Estimated by a model fitted to DFT

Compound; Space group; Case; Theory; Remark; Result
rock-salt TiC; Fm-3m, cubic; V_Ti-mediated Na_Ti diffusion; ML-predicted r2SCAN; -; migration barrier 4.7 eV
C; Fd-3m; S on C's site next to interstitial K; surrogate HSE06; shallow levels aren't counted; charge-state transition level (1+/2+) referenced to the VBM 2.2 eV
wurtzite AlN; P63mc; Ba on Al's site next to Sc on Al's site; ML-HSE06; -; E_bind for Ba_Al^{2+} + Sc_Al^{0} -> (Ba_Al-Sc_Al)^{2+} (> 0 is attractive) 0.06 eV
bixbyite In2O3; Ia-3, cubic; Sc_In-N_i pair; ML-estimated HSE06; shallow levels aren't counted; charge-state transition level (0/1+) referenced to the VBM 2.03 eV
rhombohedral LaAlO3; -; Ca_La-Cl_O pair; estimated HSE06; shallow levels aren't counted; charge-state transition level (2+/3+) referenced to the VBM 0.08 eV
β-Ga2O3; C2/m, monoclinic; Pd_i migration, 2+ charge state; estimated r2SCAN; -; migration barrier 0.89 eV
zinc-blende SiGe; F-43m; Be on Si's site next to a vacancy of Si, an ordered alloy; ML-HSE06; shallow levels aren't counted; charge-state transition level (2−/1−) referenced to the VBM 0.59 eV
monoclinic ZrO2; P21/c; S on O's site next to interstitial Mn; ML-estimated HSE06; -; E_bind for S_O^{0} + Mn_i^{3+} -> (S_O-Mn_i)^{3+} (> 0 is attractive) 0.5 eV